Rough figures, taken from calculations and perturbed at random

Compound & System & Functional & Remark & Fermi-level-dependent binding energy at the conduction band's bottom [eV] \\
\hline
silicon & Sb_Si-Si_i pair & approximate HSE06 & the host may rearrange around Sb_Si–Si_i(-1) & 0.59 \\